Calculated results with some random noise added

Crystal	Case	Method	Binding energy (positive if they attract) (Lu_Hf(-1) + W_Hf(+2) → Lu_Hf–W_Hf(+1)) [eV]
monoclinic HfO2	complex of Lu in place of one Hf atom and a W atom occupying a Hf site	approximate HSE06	0.29